Predictions of a model fitted to DFT for possibly hypothetical materials (not simulated directly):

When orthorhombic Cl2F6Ga2O3Ra4 [#30] is calculated with ML-DFT (r2SCAN), the energy of formation is -3.23 eV/atom.

We ran ML-DFT (r2SCAN) on Mg2Cd3Se5 [Cmc21] and found that its energy of formation is -1.03 eV/atom.

We ran ML-DFT (r2SCAN) on rhombohedral Ca2Co17In [#166] and found that its energy of formation is 0.04 eV/atom.

We ran ML-DFT (r2SCAN) on monoclinic Mg3PtSr [#11] and found that its energy of formation is -0.47 eV/atom.

We ran ML-DFT (r2SCAN) on cubic H8Y3Zr [#221] and found that its energy of formation is -0.73 eV/atom.

We ran ML-DFT (r2SCAN) on Ba12FeRu3O28 [R3m] and found that its energy of formation is -2.10 eV/atom.

We ran ML-DFT (r2SCAN) on tetragonal CaPt2SiSn [#129] and found that its energy of formation is -0.93 eV/atom.

We ran ML-r²SCAN+rVV10 on Ho2SBr [R-3c] and found that its energy of formation is -1.80 eV/atom.

When monoclinic AgS5Sb3 [#15] is calculated with ML-r²SCAN+rVV10, the energy of formation is -0.24 eV/atom.

When In4Ga3Ir4Rh6 [P-3m1] is calculated with ML-DFT (r2SCAN), the energy of formation is -0.40 eV/atom.

We ran ML-DFT (r2SCAN) on rhombohedral Al5Ni12Ti4Zn3 [#166] and found that its energy of formation is -0.49 eV/atom.

When tetragonal AlBiCu2Se4 [#121] is calculated with ML-r²SCAN+rVV10, the energy of formation is -0.43 eV/atom.